Surrogate-model predictions

Calculations on the NbTe4(100) [P4/mcc]/MgAg(110) [Pm-3m] interface with ML-predicted r2SCAN+rVV10 yield a work of separation of 1.02 J m⁻².
With ML-predicted r2SCAN+rVV10, we obtain for the CdSe(100) [F-43m]/KN3(001) [I4/mcm] interface a work of separation of 0.43 J m⁻².
Calculations on the Mo(111) [Im-3m]/PdCu3(100) [Pm-3m] interface with ML-predicted r2SCAN+rVV10 yield a work of separation of 3.75 J m⁻².
With ML-predicted r2SCAN+rVV10, we obtain for the Co(0001) [P6_3/mmc]/HfRu(100) [Pm-3m] interface a work of separation of 4.62 J m⁻².
Calculations on the Ta5N6(0001) [P6_3/mcm]/CdCN2(01-12) [R-3m] interface with ML-predicted r2SCAN+rVV10 (remark: this method failed a lab check: work of separation) yield a work of separation of 2.11 J m⁻².
With ML-predicted r2SCAN+rVV10, we obtain for the IrGe(001) [Pnma]/SrMoO4(001) [I4_1/a] interface (remark: this method failed a lab check: work of separation) a work of separation of 0.62 J m⁻².
Calculations on the LaZn(111) [Pm-3m]/Mo(110) [Im-3m] interface with ML-predicted r2SCAN+rVV10 yield a work of separation of 3.05 J m⁻².
Calculations on P4/mmm MnPd(001) on R-3m Sr2NI(0001) with ML-predicted r2SCAN+rVV10 (remark: this method failed a lab check: work of separation) yield a work of separation of 0.59 J m⁻².
With ML-predicted r2SCAN+rVV10, we obtain for the Ba3As2O8(0001) [R-3m]/BaAgSb(0001) [P6_3/mmc] interface a work of separation of 0.71 J m⁻².
Calculations on I4/mcm Fe2B(001) on Fdd2 Sr3P4(110) with ML-predicted r2SCAN+rVV10 (remark: this method failed a lab check: work of separation) yield a work of separation of 1.43 J m⁻².
Calculations on Cmm2 V2MoO8(010) on F-43m BeTe(110) with ML-predicted r2SCAN+rVV10 yield a work of separation of 1.15 J m⁻².
With ML-predicted r2SCAN+rVV10, we obtain for the Ba3In2O6(001) [I4/mmm]/LaAsTe(100) [Pnma] interface a work of separation of 1.12 J m⁻².
With ML-predicted r2SCAN+rVV10, we obtain for P63/mmc Hf(0001) on Fd-3m LaRu2(100) a work of separation of 4.15 J m⁻².
With ML-predicted r2SCAN+rVV10, we obtain for the MgWO4(010) [P2/c]/SrWO4(101) [I4_1/a] interface a work of separation of 0.66 J m⁻².
With ML-predicted r2SCAN+rVV10, we obtain for the CuS(0001) [P6_3/mmc]/Na3P(10-10) [P6_3/mmc] interface (remark: this method failed a lab check: work of separation) a work of separation of 0.84 J m⁻².
Calculations on Fm-3m Ag(100) on Pm-3m HfRu(111) with ML-predicted r2SCAN+rVV10 yield a work of separation of 2.76 J m⁻².
With ML-predicted r2SCAN+rVV10, we obtain for the Ir2P(110) [Fm-3m]/Bi2Te2Se(0001) [R-3m] interface (remark: this method failed a lab check: work of separation) a work of separation of 1.09 J m⁻².
With ML-predicted r2SCAN+rVV10, we obtain for the LaRu2(111) [Fd-3m]/ZrAl3(001) [I4/mmm] interface a work of separation of 2.71 J m⁻².
With ML-predicted r2SCAN+rVV10, we obtain for the LiO(0001) [P6_3/mmc]/SrCO3(001) [Pnma] interface a work of separation of 1.53 J m⁻².
Calculations on the CaI2(0001) [P-3m1]/AgAuF4(112) [I4/mcm] interface with ML-predicted r2SCAN+rVV10 yield a work of separation of 0.24 J m⁻².
Calculations on P-6m2 NbN(10-11) on I4/mmm Th2N2Te(102) with ML-predicted r2SCAN+rVV10 (remark: this method failed a lab check: work of separation) yield a work of separation of 1.69 J m⁻².
Calculations on P-3m1 TiSe2(0001) on Fddd TiSi2(111) with ML-predicted r2SCAN+rVV10 yield a work of separation of 0.51 J m⁻².
Calculations on the LaH2(111) [Fm-3m]/HfTe2(0001) [P-3m1] interface with ML-predicted r2SCAN+rVV10 yield a work of separation of 1.53 J m⁻².
With ML-predicted r2SCAN+rVV10, we obtain for the Ni3Si(111) [Pm-3m]/CaAgAs(10-10) [P-62m] interface (remark: this method failed a lab check: work of separation) a work of separation of 2.41 J m⁻².
Calculations on the Ni3C(01-12) [R-3c]/MgCu2(110) [Fd-3m] interface with ML-predicted r2SCAN+rVV10 yield a work of separation of 3.57 J m⁻².
With ML-predicted r2SCAN+rVV10, we obtain for the MoTe2(001) [P2_1/m]/Au(100) [Fm-3m] interface a work of separation of 0.97 J m⁻².
With ML-predicted r2SCAN+rVV10, we obtain for the AgInSe2(101) [I-42d]/BaF2(110) [Fm-3m] interface a work of separation of 0.44 J m⁻².
With ML-predicted r2SCAN+rVV10, we obtain for the Be(10-11) [P6_3/mmc]/K2Pt(111) [Fm-3m] interface (remark: this method failed a lab check: work of separation) a work of separation of 0.62 J m⁻².
Calculations on the SnSe2(0001) [P-3m1]/RbBr(100) [Fm-3m] interface with ML-predicted r2SCAN+rVV10 yield a work of separation of 0.22 J m⁻².
Calculations on Pm-3n V3Si(100) on P4/mmm NbIr(101) with ML-predicted r2SCAN+rVV10 yield a work of separation of 4.78 J m⁻².
With ML-predicted r2SCAN+rVV10, we obtain for the BiInO3(110) [Pna2_1]/AlAs(100) [F-43m] interface a work of separation of 2.36 J m⁻².
Calculations on Fm-3m TaN(100) on Pm-3m CsPbCl3(100) with ML-predicted r2SCAN+rVV10 (remark: this method failed a lab check: work of separation) yield a work of separation of 0.79 J m⁻².